Output of a DFT surrogate for materials that may not exist

ML-r2SCAN+rVV10 run on Ca4Y3Bi3Pd12Se3 [P21/m] finished: ratio of bulk to shear moduli (K/G) = 2.9